Estimated by a model fitted to DFT

Crystal, Space group, System, Theory, Binding energy (positive if they attract) (Ni_Hf(0) + H_i(+1) → Ni_Hf–H_i(+1)) [eV]
monoclinic HfO2, P21/c, nickel in place of one hafnium atom paired with a hydrogen atom at an interstitial site, ML-estimated HSE06, 0.5